Estimated by a model fitted to DFT

We ran ML-predicted r2SCAN+rVV10 on Rh(111)/LaB6(111) (remark: this method has passed no lab check, and failed one on pairs that react) and found that its work of separation is 3.4 J/m².
When hexagonal ZrTe(10-10)/hexagonal PtSn(10-11) is calculated with ML-predicted r2SCAN+rVV10, the work of separation is 1.2 J/m².
We ran ML-predicted r2SCAN+rVV10 on cubic Mo3Si(111)/rhombohedral NaYS2(0001) (remark: this method failed a lab check: work of separation) and found that its work of separation is 1.2 J/m².
When orthorhombic NiSb2(101)/tetragonal Hf2Si(001) is calculated with ML-predicted r2SCAN+rVV10, the work of separation is 3.5 J/m².
When tetragonal Ir3Si(101)/hexagonal Hf(10-10) is calculated with ML-predicted r2SCAN+rVV10, the work of separation is 5.6 J/m².
We ran ML-predicted r2SCAN+rVV10 on cubic Mo(110)/tetragonal PdS(101) (remark: this method failed a lab check: work of separation) and found that its work of separation is 3.3 J/m².
We ran ML-predicted r2SCAN+rVV10 on cubic TiW(100) [bcc (100)]/tetragonal Rb2CaH4(001) (remark: this method failed a lab check: work of separation) and found that its work of separation is 0.7 J/m².
We ran ML-predicted r2SCAN+rVV10 on hexagonal Mg(10-10)/trigonal BaSb2O6(10-12) (remark: this method failed a lab check: work of separation) and found that its work of separation is 2.3 J/m².
When rhombohedral PdCoO2(01-12)/rhombohedral La4Ti3O12(0001) is calculated with ML-predicted r2SCAN+rVV10 (remark: this method failed a lab check: work of separation), the work of separation is 0.9 J/m².
We ran ML-predicted r2SCAN+rVV10 on tetragonal Ta5Ge3(110)/cubic Pb(100) and found that its work of separation is 2.1 J/m².
When cubic NdB6(111)/cubic LiGa(111) is calculated with ML-predicted r2SCAN+rVV10, the work of separation is 1.2 J/m².
When cubic HfN(100)/cubic Co2MnGa(110) is calculated with ML-predicted r2SCAN+rVV10, the work of separation is 3.1 J/m².
We ran ML-predicted r2SCAN+rVV10 on monoclinic TaAs2(20-1)/cubic Ag2O(100) (remark: this method failed a lab check: work of separation) and found that its work of separation is 2.2 J/m².
When F-43m NiMnSb(111) on P63/mmc Os(0001) is calculated with ML-predicted r2SCAN+rVV10, the work of separation is 4.1 J/m².
When cubic Au(100)/rhombohedral Sr3V2O8(0001) is calculated with ML-predicted r2SCAN+rVV10 (remark: this method failed a lab check: work of separation), the work of separation is 0.6 J/m².
When Fm-3m La(111) on Fm-3m ZrO2(111) is calculated with ML-predicted r2SCAN+rVV10 (remark: this method failed a lab check: work of separation), the work of separation is 1.7 J/m².